Machine-learned estimates follow: all values approximate what the named method would give, and none is a calculation or measurement. Some random noise has been added.

System: substitutional F on the Ge site paired with the B-on-Ge substitution at nearest-neighbour distance in SiGe, ordered as zinc blende (the real alloy is random); functional: ML-estimated HSE06; neutral-state binding energy: about 0.7 eV.
The sequential binding energy (energy with which the preformed neutral cluster holds one further neutral interstitial) obtained with ML-estimated HSE06 for the complex formed when a single Pt interstitial joins a complex of one vacancy and four Sb on adjoining lattice sites in Si is 1.6 eV.
With the ML-estimated HSE06 functional, the binding energy (energy released when two neutral defects form a neutral pair) for the Co interstitial paired with Cr on the Si sublattice at nearest-neighbour distance in SiC (F-43m) works out to about 2.5 eV.
Here the relaxed film-substrate work of separation for the Ag(111)/WB(112) (α-MoB structure) interface after the addition of O at a coverage of 1/2 ML (remark: not checked against measurements) is given by ML-estimated r2SCAN as 0.4 J/m².
ML-estimated HSE06 | silicon containing interstitial Li attached to a monovacancy with one As substituted in its first shell (remark: all defects neutral) | interstitial trapping energy | about 1.76 eV
Evaluating the segregation energy per atom (most stable interface position minus a position inside the semiconductor) for an interstitial Mn atom at the interface that SiGe(001) forms with Rh2Ge (remark: an idealized interface) with ML-estimated r2SCAN gives -1.94 eV.
Turning to one Mn atom in an interstitial position and a single C atom replacing O on neighbouring sites in SrTiO3, the ML-estimated HSE06 neutral complex binding energy amounts to about 4.7 eV.
Next is an interstitial B atom and substitutional Ca on the La site side by side in hexagonal La2O3, where ML-estimated HSE06 puts the neutral-state binding energy at 4.7 eV.
For the defect in silicon made by adding one Nb atom in an interstitial position to a complex of one vacancy and four Sn on adjoining lattice sites, the incremental binding energy (separate cluster and interstitial minus the combined complex, all neutral) expected from ML-estimated HSE06 is about 1.1 eV.
ML-estimated HSE06 binding energy for a complex of the As_S substitutional defect and the Al_Mo substitutional defect at nearest-neighbour separation in bulk 2H-MoS2 (remark: all defects neutral): 0.11 eV.
Applied to the interface between Pb(001) and anti-rutile-type Ti2N(111) containing 5.2e14 atoms/cm² of C (remark: not checked against measurements), ML-estimated r2SCAN gives the relaxed work of separation (impurity left on the energetically preferred surface) as about 1.0 J/m2.
The relaxed interfacial work of separation for an interface holding 11.3 N atoms per square nanometre between Cu(001) and valentinite-type Sb2O3(100) (remark: this method failed a lab check: a work of adhesion's change between two substrates), according to ML-estimated r2SCAN+rVV10, is about 0.22 J/m2.
In ML-estimated r2SCAN, the bulk-to-interface transfer energy (dopant energy at the best interface site minus that in the semiconductor) associated with the Sc3In/Si(110) heterointerface hosting an interstitial Zr atom (remark: an idealized interface) is about -2.7 eV.
The ML-estimated r2SCAN number for the segregation energy (minimum dopant energy over interface sites minus its energy within the semiconductor) of the Er5Si3/Si(111) heterointerface hosting the Nb interstitial (remark: an idealized interface) is -2.7 eV.
Applied to the As-on-Ga substitution adjacent to one Mo atom in an interstitial position in GaN, ML-estimated HSE06 gives the binding energy (cost of moving the two defects far apart, all species neutral) as 1.7 eV.
With the ML-estimated HSE06 functional, the binding energy for SiGe, ordered as zinc blende (the real alloy is random) with S on the Ge sublattice sitting right next to one Mg atom in place of a host Si atom (remark: all defects neutral) works out to 3.46 eV.
Note that the ML-estimated r2SCAN+rVV10 relaxed work of adhesion for Mo(110) on N-ended ε-Fe2N-type Ta2N(11-21) with Cl at 4.9 atoms per nm² trapped beneath the film (remark: this method has passed no lab check, and failed one on pairs that react) is 0.4 J/m².
